Machine-learning estimates, not calculations

| Crystal | Functional | Remark | Result |
|---|---|---|---|
| P63/mmc Dy(0001) on I4/mmm La2BiO2(101) | estimated r²SCAN+rVV10 | - | work of separation (WoS) 2.08 J m-2 |
| Ag(111) on B-ended ZrB2(0001) (aluminium diboride structure) | estimated r²SCAN+rVV10 | this method has passed no lab check, and failed one on pairs that react | interfacial cleavage energy 2.91 J m-2 |
| cubic LaPb₃(110)/monoclinic Nb₂Se₃(101̄) interface | estimated r²SCAN+rVV10 | - | work of separation (WoS) 1.02 J m-2 |
| tetragonal W₅Si₃(101)/orthorhombic SrCaSn(100) interface | estimated r²SCAN+rVV10 | this method failed a lab check: work of separation | work of separation (WoS) 1.96 J m-2 |
| fluorite-type NiSi₂(111)/hexagonal PrBr₃(101̄0) interface | estimated r²SCAN+rVV10 | this method failed a lab check: work of separation | work of separation (WoS) 0.25 J m-2 |
| Cu(001) deposited on Mn5Si3-type Ti₅Si₃(101̄0) | estimated r²SCAN+rVV10 | this method has passed no lab check, and failed one on pairs that react | interfacial cleavage energy 3.77 J m-2 |
| trigonal Si₃N₄(101̄0)/tetragonal NiF₂(100) interface | estimated r²SCAN+rVV10 | - | work of separation (WoS) 2.4 J m-2 |
| orthorhombic TiGe₂(111)/tetragonal SrS₂(100) interface | estimated r²SCAN+rVV10 | this method failed a lab check: work of separation | work of separation (WoS) 0.83 J m-2 |